Estimated by a model fitted to DFT

compound, functional, remark, ideal work of separation [J m⁻²]
Mo(110) on N-ended Ta2N(−12−11) (ε-Fe2N structure), estimated r2SCAN+rVV10, "this method has passed no lab check, and failed one on pairs that react", 4.35
film of cubic ScB12(111) on cubic Fe4N(111), estimated r2SCAN+rVV10, -, 6.23
film of CsCl-type NdHg(111) on trigonal MgCl2(0001), estimated r2SCAN+rVV10, this method failed a lab check: work of separation, 0.23
film of orthorhombic ScGe(111) on hexagonal Nb2AlC(0001), estimated r2SCAN+rVV10, -, 3.64
film of tetragonal PtS(001) on tetragonal Ba2OTe(001), estimated r2SCAN+rVV10, -, 0.48
film of hexagonal Ti2AlC(0001) on hexagonal AlN(0001)A, estimated r2SCAN+rVV10, this method failed a lab check: work of separation, 4.3
film of tetragonal Zr5Te4(100) on cubic Fe(100), estimated r2SCAN+rVV10, -, 1.94
film of A15 Cr3Si(100) on cubic TaC(100), estimated r2SCAN+rVV10, -, 3.77